This document contains no calculations or measurements, only machine-learned estimates of what each named method would give. Some random noise has been added.

Based on estimated HSE06, the attachment energy (one extra neutral interstitial joining a neutral cluster, positive if bound) for silicon containing Al at an interstitial site attached to the B4V complex is estimated at 5.1 eV.
We consider Os(0001) on MnP-type NiGe(111) with 11.4 Al atoms per square nanometre trapped beneath the film (remark: this method has passed no lab check, and failed one on pairs that react), for which the estimated r2SCAN+rVV10 relaxed work of separation is about 2.9 J/m2.
Note on Rh(111) on Hf-ended SrHfO3(101) (orthorhombic perovskite structure) with H at an areal density of 7.5 nm^-2 between them (remark: this method failed a lab check: a work of adhesion's change between two substrates): work of separation (relaxed separated slabs minus the joined interface, per unit area, with the impurity on its preferred side) with estimated r2SCAN+rVV10 is 1.2 J/m2.
The predicted energy of segregation (dopant at the optimal interface site minus dopant in the semiconductor) for the Mg-on-Si substitution at the interface of V3Pt on Si(111) (remark: an idealized interface), using estimated r2SCAN, is -2.2 eV.
The relaxed separation energy per unit area that estimated r2SCAN+rVV10 assigns to Cr(110) deposited over O at 0.17 monolayer coverage on rock salt-type VN(110) (remark: this method has passed no lab check, and failed one on pairs that react) is about 3.22 J/m².
The interfacial dopant segregation energy for interstitial Ni at the interface between Cd and Si(001) (remark: an idealized interface), according to estimated r2SCAN, is about -1.0 eV.
Estimated r2SCAN predicts the relaxed adhesion energy (work per area to split the interface, minimized over which surface keeps the impurity) for a film of Au(001) on CuAl2-type Ta2B(101) with 6.1e14 H atoms per square centimetre at the interface (remark: not checked against measurements) to be about 2.2 J/m².
At the estimated HSE06 level, the pairing energy (isolated neutral defects minus neutral pair, positive if bound) for the nearest-neighbour configuration of a single Ge atom replacing Si and vanadium at an interstitial site in silicon is 0.3 eV.
The relaxed separation work (lower of the values for leaving the impurity on the film or on the substrate) obtained with estimated r2SCAN for the interface between Mg(0001) and YOF(0001) (rhombohedral oxyfluoride structure) containing O at 6.9 atoms per nm² (remark: not checked against measurements) is about 0.5 J/m2.
According to estimated r2SCAN, the segregation energy (energy change on moving the dopant from inside the semiconductor to its most stable interface site) for Cl at an interstitial site at the interface that Ge(110) forms with Ti5Si3 (remark: an idealized interface) equals -3.8 eV.
This section concerns the 1NN complex of a single Cu interstitial with the Ge-on-Ga substitution in β-Ga2O3 (remark: all defects neutral), whose binding energy in estimated HSE06 is -0.2 eV.
When an overlayer of Ir(001) on lithium niobate-type LiTaO3(10-10) with 0.35 ML of B at the buried interface (remark: not checked against measurements) is treated with estimated r2SCAN, the separation energy per unit area (after relaxation, impurity kept on the side that minimizes the energy) is about 0.96 J/m2.
Modelling Al(111)/B-ended aluminium diboride-type ZrB2(0001) with a sheet density of 1.2e15 Cl atoms per cm² between film and substrate (remark: this method has passed no lab check, and failed one on pairs that react) with estimated r2SCAN+rVV10, one finds that the relaxed separation work (lower of the values for leaving the impurity on the film or on the substrate) is about 0.7 J/m2.
At the estimated HSE06 level, the binding energy for the 1NN complex of the Cu-on-Si substitution with Ru on the Si sublattice in SiGe (remark: all defects neutral) is 0.1 eV.
The estimated HSE06 functional places the pair binding strength (energy by which the neutral pair lies below its separate neutral constituents) for Ta occupying one Si site with the Zr_i defect as its nearest neighbour in orthorhombic Si2N2O at about 1.6 eV.
